ZnSc2O4 spinel, Al atom occupying a Zn lattice site (AlZn)
functional: ML-HSE06
remark: further charges may be stable
transition level above valence band (+1/0): 4.89 eV

tetragonal CuGa2AsTe2 in I-4m2, Cr atom occupying a Cu lattice site (CrCu)
functional: ML-HSE06
remark: further charges may be stable
transition level above valence band (+1/0): 0.34 eV

trigonal Cs2GeF6 in P-3m1, missing F atom (VF)
functional: ML-HSE06
remark: further charges may be stable
transition level above valence band (+1/0): 5.89 eV

RbAg2PSe4 in I-42m, Se on Rb's site
functional: ML-HSE06
remark: further charges may be stable
transition level above valence band (+1/0): 0.15 eV

rhombohedral B in R-3m, Be on a lattice site (BeB)
functional: ML-r2SCAN with HSE06 band edges
remark: further charges may be stable
transition level above valence band (+1/0): 0.18 eV

trigonal BeB2C2 in P-3m1, missing Be atom (VBe)
functional: ML-r2SCAN with HSE06 band edges
remark: further charges may be stable
transition level above valence band (+1/0): 0.06 eV

Li8TaNb7O24 in R3, interstitial Cu
functional: ML-HSE06
remark: further charges may be stable
transition level above valence band (+1/0): 4.35 eV

orthorhombic CaY2As8S10 in Fmm2, vanadium atom occupying an Y lattice site
functional: ML-DD-RSH-CAM
remark: further charges may be stable
transition level above valence band (+1/0): 0.01 eV